crystal	symmetry	case	theory	remark	result
Cu3Au(111) on Sc2O3(110) (bixbyite structure)	-	-	ML-r2SCAN+rVV10	this method failed a lab check	separation work 1.0 J m-2
Nb3N5	Cmcm	N interstitial	ML-DD-RSH-CAM	further charges may be stable	transition level ε(+1/0) measured from the VBM 1.4 eV
CdAlSbS	Pmn2_1	-	ML-r2SCAN+rVV10	-	predicted band gap 1.1 eV
Nb4PtGa	P4/mcc	(310) surface	ML-r²SCAN	-	work function Φ 4.2 eV